| Formula | Symmetry | Method | Electron DOS effective mass [m0] |
|---|---|---|---|
| SrAs$_{2}$O$_{6}$ | No. 193 | ML-r2SCAN | 0.45 |
| V$_{2}$Te$_{4}$O$_{11}$ | No. 2 | ML-r2SCAN+U | 4.6 |
| C$_{13}$H$_{10}$ClSb$_{3}$O$_{3}$ | No. 2 | ML-r2SCAN+rVV10 | 4.0 |
| AuGaS | No. 29 | ML-r2SCAN+rVV10 | 0.50 |